Crystal & Space group & System & Functional & Remark & Result \\
\hline
Sc3In3Fe14Bi10O45 & R3 & - & ML-r²SCAN+U & - & modulus of elasticity in shear 58 GPa \\
Ti$_{4}$CN(110) surface & I4$_{1}$md & - & ML-r²SCAN & - & surface energy 2.69 J/m2 \\
zirconium iron boride ZrFe$_{4}$B$_{5}$ & Cmcm & - & ML-r²SCAN & - & E$_{f}$ -0.42 eV atom⁻¹ \\
P$\bar{3}$m1 MgBr$_{2}$(0001)/I$\bar{4}$2d AgGaS$_{2}$(101) & - & - & ML-r²SCAN+rVV10 & this method failed a lab check & work of interfacial separation 0.17 J/m2 \\
β-In$_{2}$O$_{3}$/β-Al$_{0.25}$In$_{0.25}$Ga$_{1.5}$O$_{3}$, pseudomorphic on β-Al$_{0.75}$Ga$_{1.25}$O$_{3}$(001) & - & - & an ML model of a dielectric-dependent hybrid with spin–orbit coupling & this method failed a lab check & VBO (β-In$_{2}$O$_{3}$ − β-Al$_{0.25}$In$_{0.25}$Ga$_{1.5}$O$_{3}$) 0.42 eV \\
CoSc2O4 & P4122 & (100) surface, from the bulk band edges & ML-HSE06 & - & valence band maximum below the vacuum level 5.50 eV \\
P63/mmc Mo2GaC(0001) on I4/mcm Ba3SiO5(112) & - & - & ML-r²SCAN+rVV10 with HSE06 band edges & this method failed a lab check & Φ$_{Bn}$ 3.81 eV \\
CoGa/GaN(10$\bar{1}$0) & - & - & ML-r²SCAN with HSE06 band edges & this method failed a lab check & Φ$_{Bn}$ 1.01 eV \\
Amm2 BaTiO$_{3}$(100)/I4/mmm Cs$_{2}$HgO$_{2}$(001) & - & - & ML-r²SCAN+rVV10 & this method failed a lab check & work of interfacial separation 1.18 J/m2 \\
barium neptunium aluminum nitride Ba$_{6}$Np$_{2}$AlN$_{9}$ & Pmn2$_{1}$ & - & ML-r²SCAN & - & electron band mass 3.1 m_0 \\
tantalum aluminum silicide TaAlSi & Pnma & (101) surface & ML-r²SCAN & - & surface energy 1.68 J/m2 \\
yttrium lutetium sulfide Y$_{5}$LuS$_{6}$ & C2/m & - & ML-r²SCAN & - & modulus of elasticity in shear 50 GPa \\
BrAu & I4$_{1}$md & - & ML-r²SCAN & - & estimated band gap E$_{g}$ 1.79 eV \\
zirconium copper nitride Zr$_{6}$CuN$_{2}$ & C2/m & (110) surface & ML-r²SCAN & - & E$_{vac}$ − E$_{F}$ 3.36 eV \\
ordered Ba$_{0.5}$Ca$_{0.5}$Cu(010) surface & Amm2 & - & ML-r²SCAN & - & surface energy 0.46 J/m2 \\
amorphous Zn52Ga24Sn15Sb9 oxide & - & - & ML-r²SCAN & a learned potential made the glass & dielectric constant κ (static) 13.5 \\